Machine-learning estimates, not calculations

[ML-predicted r2SCAN+rVV10] R-3m Bi2Te2S(0001) on P42/nmc HfO2(101): W_sep = 0.3 J m-2
[ML-predicted r2SCAN+rVV10] P21/m HfTe3(001) on P21/c As2S3(010) (remark: this method failed a lab check: work of separation): W_sep = 0.2 J m-2
[ML-predicted r2SCAN+rVV10] Fm-3m Cu(111) on R-3m RbErO2(10-14) (remark: this method failed a lab check: work of separation): W_sep = 0.8 J m-2
[ML-predicted r2SCAN+rVV10] Mo3Ge(111)/SmSI(0001) interface (remark: this method failed a lab check: work of separation): W_sep = 0.8 J m-2